Values estimated by a neural network for known or invented materials.

KSr4B3As3N3 [P1] by ML-r2SCAN meta-GGA → shear modulus of elasticity 21.3 GPa